Q: What does ML-HSE06+SOC give for the HgCdSe (Hg content 25%)/ZnMgTe (Zn content 68.75%) heterojunction on ZnTe(001) (remark: this method failed a lab check)?
A: The valence band discontinuity ΔE$_v$ (positive if higher in the first layer) is -0.44 eV.